Crystal; Theory; Remark; Hole barrier from the first layer into the second [eV]
Mg₀.₇₅Cd₀.₂₅S–ZnS heterointerface, strained to Ge (110); ML-HSE06 with spin–orbit coupling; this method failed a lab check; -0.77